Estimated by a model fitted to DFT

compound  symmetry  case  theory  remark  result
2H-WSe2  P63/mmc  Nb on W's site next to interstitial Cu  ML-predicted HSE06  -  binding energy (positive if they attract) (Fermi level at the conduction band's bottom) 0.33 eV
wurtzite AlN  #186  Zn on the Al site next to Zn on the Al site  estimated HSE06  shallow levels aren't counted  transition level above valence band (+1/0) 0.15 eV
HfO2  #14  Vac_O-mediated N_O diffusion, monoclinic, 1+ charge state  ML-predicted HSE06  -  migration barrier 2.3 eV
diamond cubic Si  #227  Cu at an interstitial site next to H at an interstitial site  ML-HSE06  shallow levels aren't counted  transition level above valence band (+2/0) 0.04 eV
beta-N4Si3  -  Ta on the Si site next to Fe at an interstitial site  surrogate HSE06  -  binding energy (positive if they attract) (Fermi level at the conduction band's bottom) 0.74 eV
In2O3  #206  interstitial Ni (Ni_i) diffusion, bixbyite, neutral charge state  ML-r2SCAN  -  migration barrier 0.99 eV
hexagonal La2O3  -  C on the O site next to Sr on the La site  estimated HSE06  shallow levels aren't counted  transition level above valence band (0/-1) 3.22 eV
cubic O3Sc2  -  Ga on the O site next to K at an interstitial site  ML-HSE06  -  binding energy (positive if they attract) (between neutral defects) 2.87 eV
F3Y  #62  interstitial Au (Au_i) diffusion, orthorhombic, 1+ charge state  ML-estimated r2SCAN  -  migration barrier 1.17 eV
GaInO4Zn  #10  antisite Ga on the Zn sublattice next to Nb on the Ga site, atomically ordered alloy  ML-HSE06  -  binding energy (positive if they attract) (Fermi level at the conduction band's bottom) -0.62 eV
low quartz (O2Si)  -  vacant O site next to Na at an interstitial site  ML-predicted HSE06  -  binding energy (positive if they attract) (v_O(0) + Na_i(0) → v_O–Na_i(0)) 1.35 eV
HfO4Zr  #7  interstitial P (P_i) diffusion, ordered ferroelectric, 1+ charge state  ML-r2SCAN  -  migration barrier 1.1 eV
β-Ga2O3  #12  P on the Ga site next to Sn on the Ga site  ML-estimated HSE06  -  binding energy (positive if they attract) (P_Ga(+2) + Sn_Ga(+1) → P_Ga–Sn_Ga(+3)) -0.62 eV
hafnon (HfO4Si)  -  F on the O site next to vanadium at an interstitial site  surrogate HSE06  -  binding energy (positive if they attract) (F_O(-1) + vanadium_i(+1) → F_O–vanadium_i(0)) 1.73 eV
TiO2  I41/amd  Ni migration by the interstitial mechanism, anatase, charge +1  ML-r2SCAN  -  migration barrier 0.69 eV
wurtzite OZn  -  vacant O site next to a Zn interstitial  surrogate HSE06  -  binding energy (positive if they attract) (v_O(+2) + Zn_i(+2) → v_O–Zn_i(+4)) -1.57 eV
wurtzite GaN  P63mc  C on N's site next to Na on Ga's site  ML-HSE06  shallow levels aren't counted  transition level above valence band (-1/-2) 1.43 eV
CuAu-I ordered As2GaIn  -  W on the In site next to O at an interstitial site, atomically ordered alloy  surrogate HSE06  -  binding energy (positive if they attract) (W_In(+2) + O_i(0) → W_In–O_i(+2)) 0.25 eV
cubic Y2O3  Ia-3  Zn on Y's site next to interstitial Mn  ML-predicted HSE06  -  binding energy (positive if they attract) (between neutral defects) 3.81 eV
4H-CSi  -  B on the Si site next to Cu at an interstitial site  estimated HSE06  -  binding energy (positive if they attract) (between neutral defects) 3.9 eV
theta-Al2O3  -  N on the O site next to S on the O site  ML-predicted HSE06  -  binding energy (positive if they attract) (N_O(+2) + S_O(+2) → N_O–S_O(+4)) 0.89 eV
2H-MoS2  P63/mmc  Na on Mo's site next to Ni on Mo's site  surrogate HSE06  -  binding energy (positive if they attract) (Na_Mo(-2) + Ni_Mo(-1) → Na_Mo–Ni_Mo(-3)) 0.28 eV
ZnTe  F-43m  K on Zn's site next to La on Zn's site  surrogate HSE06  -  binding energy (positive if they attract) (between neutral defects) 2.46 eV
zinc-blende GeSi  -  C on the Si site next to Cr on the Si site, atomically ordered alloy  estimated HSE06  -  binding energy (positive if they attract) (C_Si(0) + Cr_Si(-1) → C_Si–Cr_Si(-1)) 0.16 eV